Estimates, from a fitted model

Columns: ML-estimated volume per atom [Å³]; ML-estimated formation enthalpy [eV/atom]; ML-estimated Vickers hardness [GPa]
P21/c RbPrAs4O12: 14.76 -1.95 4.8
C10H7Br2NO3Se: 12.87 -0.16 1.5
I2PtCO: 28.5 -0.37 1.9
Ti2Cu(PO5)2: 11.67 -2.64 7.4
Cr5Si3O12: 10.35 -2.59 15
Y2Ge17: 19.91 -0.20 4.6
Sm0.3Tb0.7BS3: 19.46 -1.46 3.5
CsDyV4O12: 15.92 -2.66 4.7